| Compound | Method | Remark | W_sep [J m⁻²] |
|---|---|---|---|
| TiO2(101) [P42/mnm] on an orthorhombic AuSn4(010) substrate | ML-r2SCAN+rVV10 | this method failed a lab check | 0.60 |
| rhombohedral MoS2(0001) on an antiperovskite K3OI(100) substrate | ML-r2SCAN+rVV10 | this method failed a lab check | 0.50 |
| tetragonal BaHfN2(001) on a trigonal BaMg2P2(0001) substrate | ML-r2SCAN+rVV10 | this method failed a lab check | 1.24 |
| tetragonal NiSi3P4(101) on a cubic C(110) substrate, coincidence cell 2 | ML-r2SCAN+rVV10 | this method failed a lab check | 3.17 |
| C2/m TaSb2(20-1) on Pm-3m PtGa(111), fit 3 | ML-r2SCAN+rVV10 | this method failed a lab check | 1.78 |
| Pnma HfSi(001) on P-421m BaTe3(100) | ML-r2SCAN+rVV10 | this method failed a lab check | 1.48 |
| cubic Nb3Sn(111) on a cubic Si(100) substrate, coincidence cell 2 | ML-r2SCAN+rVV10 | this method failed a lab check | 3.65 |
| hexagonal V2AlC(0001) on a tetragonal CdZnTe2(100) [zincblende (110)] substrate | ML-r2SCAN+rVV10 | this method failed a lab check | 2.31 |